Surrogate-model predictions

Q: What does ML-DFT-HSE06 give for a pair made of a substitutional Hf impurity at the La site and interstitial vanadium in hexagonal lanthanum(III) oxide in P-3m1?
A: The binding energy of the complex for neutral defects (energy released on pairing) is 1 eV.

Task: estimate the ML-predicted HSE06 result for niobium replacing an aluminum atom paired with a strontium atom occupying a lanthanum site in rhombohedral perovskite LaAlO3 (remark: shallow levels aren't counted).
Answer: ε(0/-1) − E_V 4.55 eV

Q: What does surrogate HSE06 give for a complex of a La atom occupying a Sn site and interstitial Li in rutile SnO2 in P42/mnm (remark: shallow levels aren't counted)?
A: The transition level above valence band (+1/0) is 0.46 eV.

Task: estimate the ML-estimated DFT (r2SCAN) result for interstitial vanadium diffusion in zinc blende aluminum arsenide in F-43m, No. 216 (charge state +2).
Answer: migration barrier 1.66 eV

Q: What does estimated HSE06 give for an empty Ge lattice site with interstitial Ni as its nearest neighbour in SiGe, ordered as zinc blende (the real alloy is random)?
A: The binding energy for E_F pinned at mid-gap is 1.72 eV.

Q: What does estimated HSE06 give for a nearest-neighbor pair of an Al vacancy and Li substituting for Al in sapphire (Al2O3) (remark: shallow levels aren't counted)?
A: The transition level for -3/-4 relative to the VBM is 2.56 eV.

Task: estimate the estimated HSE06 result for W occupying one Hf site and W occupying one Hf site side by side in monoclinic HfO2 in P21/c (remark: shallow levels aren't counted).
Answer: position of the -2/-3 level above the VBM 5.51 eV

Task: estimate the estimated HSE06 result for a complex of Na replacing a Ti atom and Te at an O site in tetragonal SrTiO3.
Answer: binding energy of the -3 complex 0.36 eV

Q: What does ML-HSE06 give for a nearest-neighbor pair of K replacing a Si atom and a Ge_Si substitution in beta-Si3N4 (remark: shallow levels aren't counted)?
A: The -1/-2 ionization level above the VBM is 2.42 eV.

Task: estimate the ML-estimated HSE06 result for the Cu-on-Ga substitution and N substituting for O side by side in β-Ga2O3.
Answer: binding energy (positive if they attract) (between neutral defects) 0.99 eV

Q: What does estimated HSE06 give for mobile interstitial Sb [+3] in rock-salt MgO?
A: The hopping barrier for long-range diffusion is 2.15 eV.

Task: estimate the ML-HSE06 result for the Cr interstitial and C substituting for O side by side in wurtzite ZnO.
Answer: energy released by the reaction C_O(0) + Cr_i(+2) → C_O–Cr_i(+2) 1.8 eV

Task: estimate the ML-estimated HSE06 result for a Li_B substitution paired with W at a B site in cubic BAs in F-43m.
Answer: binding energy (positive if they attract) (Li_B(-2) + W_B(+1) → Li_B–W_B(-1)) 1.09 eV

Task: estimate the ML-predicted HSE06 result for Be on the Ti sublattice immediately neighbouring C substituting for Ti in rutile TiO2 in P42/mnm.
Answer: binding energy (positive if they attract) (Be_Ti(-2) + C_Ti(-2) → Be_Ti–C_Ti(-4)) 0.17 eV

Task: estimate the ML-estimated HSE06 result for Se substituting for N next to a single Y atom replacing Al in w-AlN.
Answer: charge-neutral pair binding energy 0.27 eV

Task: estimate the ML-HSE06 result for a complex of beryllium in place of one gallium atom and oxygen in place of one phosphorus atom in 3C-GaP.
Answer: pair binding energy for a Fermi level at the valence band's top 0.91 eV

Task: estimate the surrogate HSE06 result for one H atom in an interstitial position with the Ge_Si substitutional defect as its nearest neighbour in 3C-SiC (remark: shallow levels aren't counted).
Answer: ε(+1/-1) above the valence band maximum 1.85 eV

Q: What does ML-estimated HSE06 give for a single Ta atom replacing Cd adjacent to a single Ni interstitial in zinc-blende CdTe (remark: shallow levels aren't counted)?
A: The +3/+2 level relative to the VBM is 0.08 eV.

Task: estimate the ML-predicted HSE06 result for one B atom in place of a host Mo atom with substitutional Hf on the Mo site as its nearest neighbour in 2H-MoS2 in P63/mmc (remark: shallow levels aren't counted).
Answer: transition level above valence band (0/-1) 0.19 eV

Task: estimate the estimated HSE06 result for a complex of substitutional B on the Si sublattice and Pd in place of one Si atom in diamond cubic Si in Fd-3m.
Answer: binding energy (positive if they attract) (B_Si(-1) + Pd_Si(0) → B_Si–Pd_Si(-1)) 0.1 eV

Task: estimate the surrogate HSE06 result for the P_In substitutional defect and the Cl_P substitutional defect side by side in zinc-blende InP in F-43m (remark: shallow levels aren't counted).
Answer: (+2/+1) level measured from the valence band maximum 1.04 eV

Q: What does ML-estimated HSE06 give for the Sc_Zr substitutional defect paired with the Si_Zr substitutional defect at nearest-neighbour distance in HfZrO4 in Pc (an ordered alloy)?
A: The charge-neutral pair binding energy is 0.59 eV.

Task: estimate the ML-estimated HSE06 result for the nearest-neighbour configuration of Br occupying one Se site and the Te_Se substitutional defect in bulk 2H-WSe2.
Answer: fixed-charge binding energy for Br_Se(+1) + Te_Se(0) → Br_Se–Te_Se(+1) -0.02 eV

Q: What does ML-r2SCAN give for the +4 state of Ti atom at an interstitial site in cuprite Cu2O?
A: The migration barrier is 0.87 eV.